Estimates for ideal, clean interfaces

formula; method; remark; ideal work of separation (W_sep) [J/m^2]
BaTiO₃(100) (Amm2) covered by Ir(110) (Fm3̄m); ML-predicted r²SCAN+rVV10; this method failed a lab check: work of separation; 2.2
I41/amd TbVO4(110) on I41/amd TbPO4(100); ML-predicted r²SCAN+rVV10; -; 0.9